Machine-learning estimates for real and hypothetical materials (not calculations).

compound	space group	case	method	remark	result
CuSc3O6(110) surface	Pbam	-	ML-r²SCAN+rVV10	-	surface formation energy 1.44 J m⁻²
MgAl2SiO6	P212121	Mg on Si's site	ML-HSE06	further charges may be stable	charge-state transition level (0/1-) referenced to the VBM 1.46 eV
Li6BeZrF12	I4_1/amd	-	ML-HSE06	-	predicted band gap 8.85 eV
Zn3CuO4	Pmn2_1	O_{i}	ML-HSE06	further charges may be stable	charge-state transition level (1+/0) referenced to the VBM 0.47 eV
NiSnF4	P-1	-	ML-r²SCAN+U+rVV10	-	effective mass of electrons 1.75 m_e
NbCoRh2(213) surface	I4/mmm	-	ML-r2SCAN	-	WF 4.37 eV
tantalum arsenide (001) [I4_1md] on top of holmium monosulfide (100) [Fm-3m]	-	-	ML-r²SCAN+rVV10	this method failed a lab check	ideal work of separation 2.40 J m⁻²
Mg2SeO	P3m1	Cl_{O}, Δμ at the growth limit of lowest defect ΔH_f	ML-r²SCAN with HSE06 band edges	further charges may be stable	defect formation enthalpy with the Fermi energy at midgap -0.07 eV